Properties predicted by machine learning (not simulated directly).

1. BaZr0.75Sn0.25O3/CaHfO3 on KNbO3(001): an ML model of a dielectric-dependent hybrid + SOC (remark: this method failed a lab check) electron barrier from the first layer into the second 1.00 eV
2. β-In0.5Ga1.5O3/β-AlIn0.5Ga0.5O3 on β-Ga2O3(001): an ML model of a dielectric-dependent hybrid + SOC (remark: this method failed a lab check) electron barrier from the first layer into the second 0.46 eV
3. junction between LaAlxLu1−xO3 (x = 0.5) and PbZrO3 (substrate: PbSnO3(001)): an ML model of a dielectric-dependent hybrid + SOC (remark: this method failed a lab check) electron barrier from the first layer into the second -2.41 eV
4. junction between SrHfxGe1−xO3 (x = 0.75) and NaTaO3 (substrate: SrTiO3(001)): an ML model of a dielectric-dependent hybrid + SOC (remark: this method failed a lab check) electron barrier from the first layer into the second -2.22 eV
5. junction between β-(InxGa1−x)2O3 (x = 0.25) and β-Al1.25In0.25Ga0.5O3 (substrate: β-Al1.25In0.5Ga0.25O3(010)): an ML model of a dielectric-dependent hybrid + SOC (remark: this method failed a lab check) electron barrier from the first layer into the second 1.22 eV
6. junction between CaHfO3 and AgTaO3 (substrate: SrTiO3(001)): an ML model of a dielectric-dependent hybrid + SOC (remark: this method failed a lab check) electron barrier from the first layer into the second -2.54 eV
7. junction between β-Al1.5In0.25Ga0.25O3 and β-(AlxGa1−x)2O3 (x = 0.625) (substrate: β-Al0.75Ga1.25O3(−201)): an ML model of a dielectric-dependent hybrid + SOC (remark: this method failed a lab check) electron barrier from the first layer into the second 0.06 eV
8. junction between La0.5Bi0.5Al0.75Sc0.25O3 and PbHfxGe1−xO3 (x = 0.25) (substrate: Ba0.5Sr0.5TiO3(001)): an ML model of a dielectric-dependent hybrid + SOC (remark: this method failed a lab check) electron barrier from the first layer into the second -0.68 eV
9. junction between β-(AlxGa1−x)2O3 (x = 0.75) and β-Ga2O3 (substrate: β-Ga2O3(010)): an ML model of a dielectric-dependent hybrid + SOC (remark: this method failed a lab check) electron barrier from the first layer into the second -1.45 eV
10. junction between β-Al1.25In0.5Ga0.25O3 and β-Al0.25In0.5Ga1.25O3 (substrate: β-Al0.75Ga1.25O3(001)): an ML model of a dielectric-dependent hybrid + SOC (remark: this method failed a lab check) electron barrier from the first layer into the second -0.63 eV
11. junction between SrTiO3 and Sr0.5Pb0.5Hf0.5Ti0.5O3 (substrate: SrTiO3(001)): an ML model of a dielectric-dependent hybrid + SOC (remark: this method failed a lab check) electron barrier from the first layer into the second 0.62 eV
12. junction between KTaxSb1−xO3 (x = 0.5) and BaxSr1−xTiO3 (x = 0.5) (substrate: CaZr0.75Ti0.25O3(001)): an ML model of a dielectric-dependent hybrid + SOC (remark: this method failed a lab check) electron barrier from the first layer into the second -1.03 eV
13. La0.5Y0.5ScO3/SrGeO3 on K0.5Ag0.5NbO3(001): an ML model of a dielectric-dependent hybrid + SOC (remark: this method failed a lab check) electron barrier from the first layer into the second -3.89 eV
14. junction between β-AlxIn1−xGaO3 (x = 0.5) and β-(AlxGa1−x)2O3 (x = 0.25) (substrate: β-Ga2O3(001)): an ML model of a dielectric-dependent hybrid + SOC (remark: this method failed a lab check) electron barrier from the first layer into the second 0.41 eV
15. junction between SrSnxTi1−xO3 (x = 0.25) and SrTixGe1−xO3 (x = 0.25) (substrate: LaGaO3(001)): an ML model of a dielectric-dependent hybrid + SOC (remark: this method failed a lab check) electron barrier from the first layer into the second 0.52 eV
16. junction between β-(InxGa1−x)2O3 (x = 0.25) and β-AlxIn1−xGaO3 (x = 0.75) (substrate: β-Al1.25In0.25Ga0.5O3(−201)): an ML model of a dielectric-dependent hybrid + SOC (remark: this method failed a lab check) electron barrier from the first layer into the second 0.72 eV
17. junction between LaInO3 and BaSnO3 (substrate: SrTiO3(001)): an ML model of a dielectric-dependent hybrid + SOC (remark: this method failed a lab check) electron barrier from the first layer into the second -2.19 eV
18. junction between β-In2O3 and β-(AlxGa1−x)2O3 (x = 0.375) (substrate: β-Al0.25Ga1.75O3(010)): an ML model of a dielectric-dependent hybrid + SOC (remark: this method failed a lab check) electron barrier from the first layer into the second 2.26 eV
19. BaZr0.5Sn0.5O3/Sr0.5Ca0.5Zr0.25Sn0.75O3 on CaZrO3(001): an ML model of a dielectric-dependent hybrid + SOC (remark: this method failed a lab check) electron barrier from the first layer into the second -1.31 eV
20. junction between β-AlInxGa1−xO3 (x = 0.25) and β-AlGaO3 (substrate: β-AlGaO3(010)): an ML model of a dielectric-dependent hybrid + SOC (remark: this method failed a lab check) electron barrier from the first layer into the second 0.56 eV
21. junction between BiGaO3 and NaNbO3 (substrate: NdScO3(001)): an ML model of a dielectric-dependent hybrid + SOC (remark: this method failed a lab check) electron barrier from the first layer into the second -0.55 eV
22. junction between β-Ga2O3 and β-Al1.25In0.5Ga0.25O3 (substrate: β-Al0.25Ga1.75O3(010)): an ML model of a dielectric-dependent hybrid + SOC (remark: this method failed a lab check) electron barrier from the first layer into the second 0.37 eV
23. junction between NaxAg1−xTaO3 (x = 0.5) and CaHfxTi1−xO3 (x = 0.25) (substrate: Ba0.5Sr0.5Zr0.25Ge0.75O3(001)): an ML model of a dielectric-dependent hybrid + SOC (remark: this method failed a lab check) electron barrier from the first layer into the second 0.01 eV
24. junction between β-(InxGa1−x)2O3 (x = 0.125) and β-(ScxGa1−x)2O3 (x = 0.625) (substrate: β-Al1.25In0.25Ga0.5O3(−201)): an ML model of a dielectric-dependent hybrid + SOC (remark: this method failed a lab check) electron barrier from the first layer into the second 1.36 eV
25. β-Ga2O3/β-Al1.5In0.5O3 on β-Al0.75Ga1.25O3(010): an ML model of a dielectric-dependent hybrid + SOC (remark: this method failed a lab check) electron barrier from the first layer into the second 0.78 eV
26. PbSnO3/YSc0.5In0.5O3 on KSbO3(001): an ML model of a dielectric-dependent hybrid + SOC (remark: this method failed a lab check) electron barrier from the first layer into the second 2.70 eV
27. junction between BaSnO3 and LaScO3 (substrate: SrZr0.5Ti0.5O3(001)): an ML model of a dielectric-dependent hybrid + SOC (remark: this method failed a lab check) electron barrier from the first layer into the second 3.36 eV
28. junction between SrxCa1−xSnO3 (x = 0.5) and SrZrxHf1−xO3 (x = 0.25) (substrate: NdScO3(001)): an ML model of a dielectric-dependent hybrid + SOC (remark: this method failed a lab check) electron barrier from the first layer into the second 1.87 eV
29. junction between KxNa1−xTaO3 (x = 0.5) and KTaO3 (substrate: NdGaO3(001)): an ML model of a dielectric-dependent hybrid + SOC (remark: this method failed a lab check) electron barrier from the first layer into the second -0.21 eV
30. junction between NaxAg1−xNbO3 (x = 0.5) and BaxCa1−xSnO3 (x = 0.5) (substrate: SrTiO3(001)): an ML model of a dielectric-dependent hybrid + SOC (remark: this method failed a lab check) electron barrier from the first layer into the second 0.64 eV
31. junction between SrZrxTi1−xO3 (x = 0.75) and KNbO3 (substrate: SrZr0.5Hf0.5O3(001)): an ML model of a dielectric-dependent hybrid + SOC (remark: this method failed a lab check) electron barrier from the first layer into the second -1.45 eV
32. junction between PbHfxTi1−xO3 (x = 0.25) and BaTiO3 (substrate: K0.5Na0.5Nb0.5Sb0.5O3(001)): an ML model of a dielectric-dependent hybrid + SOC (remark: this method failed a lab check) electron barrier from the first layer into the second -0.01 eV